Surrogate-model predictions for known or invented materials

With ML-r2SCAN meta-GGA, we obtain for Ag2Zn2F7 (P-1) a hole mass of 8.1 m0.